We used a machine-learned model to estimate what the named method would give for every value below; these are not calculations or measurements. Some random noise has been added.

For the silver-molybdenum pair (Ag_Sr–Mo_Ti) in tetragonal STO (#140), the ML-HSE06 binding energy (positive if they attract) (between neutral defects) is about 1.2 eV.
At the ML-HSE06 level, the total association energy (energy released when the vacancy and all dopants come together, all species neutral) for a vacancy with two Se and two S on neighbouring lattice sites in diamond-cubic Ge (Fd-3m) is 8.3 eV.
The binding energy (positive if they attract) (between neutral defects) that ML-HSE06 assigns to a defect pair of a substitutional Mn impurity and vanadium at an interstitial site in α-germanium is about 3.24 eV.
The ML-r²SCAN segregation energy (minimum dopant energy over interface sites minus its energy within the semiconductor) for a substitutional tellurium atom at the plane of contact between NbNi₃ (relaxed from COD 1522733) and Si (111) (remark: an idealized interface) is -0.96 eV.
The value we adopt for the ML-r²SCAN best-site segregation energy (interface minus semiconductor interior) of an interstitial oxygen atom sitting between the Mg film and the Si (110) surface (remark: an idealized interface) is -2.16 eV.
For interstitial Mn next to interstitial Ru in zinc-blende SiGe (F-43m, an ordered alloy), the ML-HSE06 binding energy (positive if they attract) (between neutral defects) is about 1.19 eV.
Within ML-r²SCAN, the segregation energy (minimum dopant energy over interface sites minus its energy within the semiconductor) for the Mn_i defect at the interface between In and Si (110) (remark: an idealized interface) comes to -1.0 eV.
Based on ML-r²SCAN, the best-site segregation energy (interface minus semiconductor interior) for substitutional indium on the Ge site at an interface site in the Re/Ge (110) stack (remark: an idealized interface) is estimated at -1.0 eV.
What does ML-r²SCAN give for the dopant segregation energy of one platinum atom in an interstitial position at the boundary between Si (110) and a film of Y (remark: an idealized interface)? -2.92 eV.
ML-r²SCAN puts the interface segregation energy (referenced to the dopant inside the semiconductor, negative if the best interface site attracts it) for gallium substituting for Si where Ni meets SiGe (110) (remark: an idealized interface) at about -0.4 eV.
At the ML-r²SCAN level, the dopant segregation energy for the indium-on-Si substitution at the Re/SiGe (110) interface (remark: an idealized interface) is -0.61 eV.
Property: relaxed separation work (lower of the values for leaving the impurity on the film or on the substrate); system: an overlayer of W (110) on Hf-terminated SrHfO₃ (101) with phosphorus at a coverage of 0.11 ML at the buried interface (remark: this method failed a lab check: a work of adhesion's change between two substrates); ML-r2SCAN+rVV10 value: about 1.5 J m-2.
Density functional theory with ML-r²SCAN puts the segregation energy (dopant energy at the best interface site minus that inside the semiconductor) for indium on a host lattice site at the interface of Si (111) with an overlayer of ScPt₃ (relaxed from COD 1523300) (remark: an idealized interface) at -1.1 eV.
In the case of a Mn–Ru defect pair (Mn_Ge–Ru_i) in germanium, the binding energy of the complex (energy released on pairing) for neutral pair from neutral constituents from ML-HSE06 is 1.9 eV.
In this work, the impurity-modified work of separation for Zr-terminated ZrB₂ (0001) coated with Al (111), with 9.9 atoms/nm² of boron at the boundary (remark: this method has passed no lab check, and failed one on pairs that react) at the ML-r2SCAN+rVV10 level is about 4.3 J m-2.
